Estimated by a model fitted to DFT

Cu(110)/triclinic HfZrO₄(001) [baddeleyite (001)] interface by estimated r²SCAN+rVV10 (remark: this method failed a lab check: work of separation) => work per unit area to separate the interface into two free surfaces 1.3 J m-2
PbO(001)–Pb(111) interface by estimated r²SCAN+rVV10 (remark: this method failed a lab check: a work of adhesion's change between two substrates) => reversible work per unit area to separate the interface into two free surfaces 0.4 J m-2
HfW₂(110)/GdNbO₄(010) interface by estimated r²SCAN+rVV10 (remark: this method failed a lab check: work of separation) => work per unit area to separate the interface into two free surfaces 2 J m-2
CaPtO₃(001)/SrSe(100) interface by estimated r²SCAN+rVV10 => work per unit area to separate the interface into two free surfaces 1 J m-2
TaN-terminated Ta₂N(1̄21̄1)–Fe(110) interface by estimated r²SCAN+rVV10 (remark: this method has passed no lab check, and failed one on pairs that react) => reversible work per unit area to separate the interface into two free surfaces 4.2 J m-2
P4/mmm Sr2Nb5O9(001) on Pm-3m LaZn(110) by estimated r²SCAN+rVV10 => work per unit area to separate the interface into two free surfaces 1.9 J m-2
Pnma Cr3C2(001) on Pm-3m HoTl(100) by estimated r²SCAN+rVV10 => work per unit area to separate the interface into two free surfaces 3.7 J m-2
hexagonal Co(0001)/ε-GaSe(0001) interface by estimated r²SCAN+rVV10 (remark: this method failed a lab check: work of separation) => work per unit area to separate the interface into two free surfaces 0.7 J m-2
TaTe₄(110)/Gd₂BiO₂(101) interface by estimated r²SCAN+rVV10 => work per unit area to separate the interface into two free surfaces 0.7 J m-2
AgMg(110) on Ti-ended CaTiO3(010) (orthorhombic perovskite structure) by estimated r²SCAN+rVV10 (remark: this method failed a lab check: a work of adhesion's change between two substrates) => reversible work per unit area to separate the interface into two free surfaces 1.2 J m-2
TiC(100)/Th(100) interface by estimated r²SCAN+rVV10 => work per unit area to separate the interface into two free surfaces 2.9 J m-2
Zr₅Si₃(0001)/MgAg(111) interface by estimated r²SCAN+rVV10 => work per unit area to separate the interface into two free surfaces 3 J m-2